Machine-learning estimates, not calculations

According to ML-HSE06, a complex of beryllium at the hafnium position and the hafnium self-interstitial (Be<sub>Hf</sub>–Hf<sub>i</sub>) in monoclinic HfO<sub>2</sub> (P2<sub>1</sub>/c, No. 14) has a complex binding energy for Be<sub>Hf</sub><sup>-2</sup> + Hf<sub>i</sub><sup>+4</sup> ⇌ (Be<sub>Hf</sub>–Hf<sub>i</sub>)<sup>+2</sup> (positive means attraction) of 4.17 eV. At the surrogate HSE06 level, a complex of calcium at the zirconium position and an iron interstitial (Ca<sub>Zr</sub>–Fe<sub>i</sub>) in monoclinic ZrO<sub>2</sub> (P2<sub>1</sub>/c, No. 14) shows a complex binding energy for Ca<sub>Zr</sub><sup>0</sup> + Fe<sub>i</sub><sup>+3</sup> ⇌ (Ca<sub>Zr</sub>–Fe<sub>i</sub>)<sup>+3</sup> (positive means attraction) of 0.46 eV. According to ML-predicted HSE06, a complex of phosphorus at the yttrium position and the oxygen self-interstitial (P<sub>Y</sub>–O<sub>i</sub>) in C-type Y<sub>2</sub>O<sub>3</sub> has a complex binding energy for P<sub>Y</sub><sup>+2</sup> + O<sub>i</sub><sup>-2</sup> ⇌ (P<sub>Y</sub>–O<sub>i</sub>)<sup>0</sup> (positive means attraction) of 1.61 eV. According to estimated HSE06, a complex of a nitrogen vacancy defect and a potassium interstitial (v<sub>N</sub>–K<sub>i</sub>) in wurtzite GaN (P6<sub>3</sub>mc, No. 186) has a complex binding energy for v<sub>N</sub><sup>-1</sup> + K<sub>i</sub><sup>+1</sup> ⇌ (v<sub>N</sub>–K<sub>i</sub>)<sup>0</sup> (positive means attraction) of 1.34 eV. According to surrogate HSE06, a complex of chlorine at the carbon position and a copper interstitial (Cl<sub>C</sub>–Cu<sub>i</sub>) in 3C-SiC has a complex binding energy for n-type limit, E<sub>F</sub> = E<sub>c</sub> (positive means attraction) of 1.41 eV. At the ML-predicted HSE06 level, a complex of a nitrogen-on-boron antisite defect and a boron vacancy defect (N<sub>B</sub>–v<sub>B</sub>) in hexagonal BN shows a complex binding energy for neutral defects (positive means attraction) of 2.87 eV. At the ML-HSE06 level, Ti on Ga's site next to interstitial Na in zinc-blende GaAs (F-43m) shows a complex binding energy for Ti<sub>Ga</sub><sup>+1</sup> + Na<sub>i</sub><sup>+1</sup> ⇌ (Ti<sub>Ga</sub>–Na<sub>i</sub>)<sup>+2</sup> (positive means attraction) of -0.26 eV. At the ML-estimated HSE06 level, a complex of chlorine at the oxygen position and tantalum at the aluminum position (Cl<sub>O</sub>–Ta<sub>Al</sub>) in corundum (Al<sub>2</sub>O<sub>3</sub>) shows a complex binding energy for Cl<sub>O</sub><sup>+1</sup> + Ta<sub>Al</sub><sup>0</sup> ⇌ (Cl<sub>O</sub>–Ta<sub>Al</sub>)<sup>+1</sup> (positive means attraction) of 0.5 eV. At the ML-HSE06 level, a complex of arsenic at the nitrogen position and scandium at the aluminum position (As<sub>N</sub>–Sc<sub>Al</sub>) in wurtzite AlN (P6<sub>3</sub>mc, No. 186) shows a complex binding energy for As<sub>N</sub><sup>0</sup> + Sc<sub>Al</sub><sup>0</sup> ⇌ (As<sub>N</sub>–Sc<sub>Al</sub>)<sup>0</sup> (positive means attraction) of -0.05 eV. At the ML-predicted HSE06 level, a complex of chlorine at a substitutional site and gallium at a substitutional site (Cl<sub>Ge</sub>–Ga<sub>Ge</sub>) in α-Ge shows a complex binding energy for p-type limit, E<sub>F</sub> = E<sub>v</sub> (positive means attraction) of 1.39 eV. At the ML-estimated HSE06 level, a vacancy of Si next to interstitial Cr in diamond cubic Si (Fd-3m) shows a complex binding energy for v<sub>Si</sub><sup>-2</sup> + Cr<sub>i</sub><sup>+1</sup> ⇌ (v<sub>Si</sub>–Cr<sub>i</sub>)<sup>-1</sup> (positive means attraction) of 2.68 eV. At the surrogate HSE06 level, K on Ga's site next to a vacancy of Zn in InGaZnO4 (P2/m) (an ordered alloy) shows a complex binding energy for p-type limit, E<sub>F</sub> = E<sub>v</sub> (positive means attraction) of 0.59 eV.